# Neural-network predictions for real and hypothetical materials

Task: estimate the ML-r2SCAN with HSE06 band edges result for Ni on Zn's site in Zn2SiO4 (I-42d) (remark: further charges may be stable).
Answer: (1+/0) level relative to the valence band maximum 1.51 eV

Task: estimate the ML-r2SCAN+rVV10 with HSE06 band edges result for Nd2O2S(0001)/RuSb2(110) (remark: 4f levels left out).
Answer: Ev(Nd2O2S) - Ev(RuSb2) -1.49 eV